Estimates for ideal, clean interfaces

Task: estimate the ML-predicted r2SCAN+rVV10 result for TiGa3 (001) on a SrCO3 (101) substrate (remark: this method failed a lab check: work of separation).
Answer: work of separation 0.68 J/m²

Task: estimate the ML-predicted r2SCAN+rVV10 result for C2/m Pt3Si(10-1) on I-42d ZnGeAs2(110) (remark: this method failed a lab check: work of separation).
Answer: work of separation 1.69 J/m²